# Output of a DFT surrogate

According to ML-r²SCAN, Mo3Mn(110) (P4/mmm) has an electron work function of 4.6 eV.

According to ML-r²SCAN with HSE06's shift, amorphous Hf20Ga12Sb54Se14 (remark: a learned potential made the glass; this method failed a lab check) has an estimated Tauc optical gap of 0.9 eV.

At the ML-r²SCAN+rVV10 with HSE06 band edges level, Fm-3m Rb2Se(111) on Fd-3m Si(111), fit 4 shows a valence-band edge of Rb2Se above that of Si of -0.7 eV.

At the ML-r²SCAN level, NaY3Ge6 (Pnma) shows an estimated E_g of 0.0 eV.

At the ML-r²SCAN level, a crystalline Zr3Hf/a-ZrO2 gate stack, with 2 interfacial O atoms per nm² (remark: a learned potential made the glass) shows an unrelaxed interfacial separation energy per unit area of 4.2 J/m².

According to ML-r²SCAN, a film of titanium monoselenide on AlGaN2(10-10) has an interface energy E_int of 0.5 J/m².

At the ML-r²SCAN level, CaGa2N2 (R-3m) shows an estimated E_g of 1.7 eV.

At the ML-HSE06 + spin-orbit coupling level, In0.25Al0.1875Ga0.5625As/InAlAs (In content 37.5%) on GaSb(110) (remark: this method failed a lab check) shows a valence-band edge of In0.25Al0.1875Ga0.5625As above that of In0.375Al0.625As of 0.2 eV.